Properties predicted by machine learning for real and hypothetical materials (not simulated directly)

[ML-r²SCAN+rVV10] Ba6SrZn2Sn2S3O8 (P-1), (001) surface: valence band maximum below the vacuum level = 3.40 eV
[ML-r²SCAN+rVV10] Fm-3m LaBi (100) grown on Fm-3m Mg2Ge (111) (remark: this method failed a lab check): work of separation W_sep = 0.84 J m-2
[an ML model of an optimally tuned hybrid with spin-orbit coupling] Al2Os3Ge3 (#118): estimated band gap E_g = 0.89 eV
[ML-DFT (r2SCAN)] Ir5RuSc2B2 (111) (#127): surface energy per unit area = 2.56 J m-2